Rough figures, taken from calculations and perturbed at random

## cubic diamond (carbon), complex formed by a substitutional Al atom and the C self-interstitial (Al_C–C_i)
approximate DFT-HSE06 results
remark: Al_C–C_i(+3) has rearranged away from the named sites; Al_C–C_i(+3) may not be converged
binding energy Eb for EF at the VBM (positive if bound): 5.14 eV

## B4 zinc oxide, complex formed by Zn-site Mg and Zn-site Mg (Mg_Zn–Mg_Zn)
approximate DFT-HSE06 results
binding energy Eb for neutral defects (positive if bound): 0.01 eV